Estimated by a model fitted to DFT

Compound & Method & Remark & Work of separation [J/m²] \\
\hline
Fm-3m HoS(100) on P42/ncm AuBr(001) & ML-predicted r2SCAN+rVV10 & this method failed a lab check: work of separation & 0.76 \\
Ti2AlC(0001)/CaMg2Bi2(0001) & ML-predicted r2SCAN+rVV10 & this method failed a lab check: work of separation & 2.29 \\
NbPd3(001)/TiB(101) & ML-predicted r2SCAN+rVV10 & - & 4.34 \\
Y5Ge3(10-10)/FeSn(20-21) & ML-predicted r2SCAN+rVV10 & - & 2.38 \\
P-6m2 TaN(10-10) on I4/mcm Ni2B(211) & ML-predicted r2SCAN+rVV10 & - & 2.63 \\
La(111)/tugarinovite-type MoO2(−101) & ML-predicted r2SCAN+rVV10 & this method has passed no lab check, and failed one on pairs that react & 3.22 \\
Zr2Ni(101)/Nb4O5(101) & ML-predicted r2SCAN+rVV10 & - & 3.74 \\
P-3m1 MgCl2(0001) on I-42d CuBSe2(110) & ML-predicted r2SCAN+rVV10 & - & 0.17 \\